# Neural-network predictions for real and hypothetical materials

fcc Pd (100) contact to tetragonal Cu2S (101) / ML-r2SCAN+rVV10 with HSE06 band edges (remark: this method failed a lab check) / p-type SBH: 0.82 eV
Mg2Ni2Sr in I4/mmm, #139 / ML-r²SCAN / interband part of Im ε(ω) at a photon energy of 1 eV: 30.5
CaGe12H16K2N12O16 in C2/m, #12 / ML-r2SCAN+rVV10 / negative ratio of transverse to axial strain: 0.288
Ni7O48PdSr16W8 in P-1, #2 / ML-r2SCAN+U / magnetic moment per atom: 0.001 μB/atom